Formula; Symmetry; Theory; Remark; Result
P63/mmc BN(0001) on Fm-3m CdF2(111); -; ML-r²SCAN+rVV10; this method failed a lab check; work of separation 0.37 J/m²
aluminum phosphide (110)/lanthanum ferrite (100); -; ML-r²SCAN+rVV10; this method failed a lab check; work of separation 1.99 J/m²
LiAgIn2Se4; P2/m; ML-r²SCAN+rVV10; -; energy of formation -0.71 eV per atom
magnesium chloride (0001)/copper gallium sulfide (110); -; ML-r²SCAN+rVV10; this method failed a lab check; work of separation 0.17 J/m²